Machine-learning estimates, not calculations

surrogate HSE06 run on bixbyite Y2O3, nearest-neighbour configuration of a single S atom replacing O and the Na_i defect finished: equilibrium binding energy at mid-gap = 0.17 eV
estimated HSE06 run on 4H-SiC, Be substituting for C next to substitutional P on the Si sublattice finished: defect-pair binding energy for Be_C(0) + P_Si(+1) → Be_C–P_Si(+1) = 1.21 eV